A fitted model's guesses for real and hypothetical materials

ML-r²SCAN run on tetragonal AgCd2AlS4 (001) [I-42m] finished: ionization energy = 5.68 eV
ML-r²SCAN run on orthorhombic KTl2NbO4 (120) [Pmn21] finished: ionization energy = 4.87 eV
ML-r²SCAN run on monoclinic CsTlBiBr6 (100) [P21/c] finished: ionization energy = 6.50 eV
ML-r²SCAN+rVV10 run on trigonal CaCd2Sb2 (10-11) [P-3m1] finished: ionization energy = 4.10 eV
ML-r²SCAN+rVV10 run on orthorhombic K2LaCl5 (101) [Pnma] finished: ionization energy = 6.88 eV
ML-r²SCAN run on Ruddlesden-Popper Ca4Ti3O10 (001) finished: ionization energy = 4.62 eV
ML-r²SCAN+U+rVV10 run on orthorhombic WB2O6 (001) [P21212] finished: ionization energy = 8.52 eV
ML-r²SCAN+rVV10 run on monoclinic HfHg3Se2Br2Cl4 (001) [P21/c] finished: ionization energy = 7.17 eV
ML-r²SCAN run on rhombohedral PrAcAl2O6 (01-15) [R32] (remark: 4f levels left out) finished: ionization energy = 6.28 eV
ML-r²SCAN run on hexagonal Si5C2Sb4 (10-10) [P63cm] finished: ionization energy = 4.79 eV
ML-r²SCAN+rVV10 run on monoclinic RbLiSrCl4 (001) [P21/m] finished: ionization energy = 6.31 eV
ML-r²SCAN+rVV10 run on orthorhombic CdAlSbSe (010) [Pca21] finished: ionization energy = 5.19 eV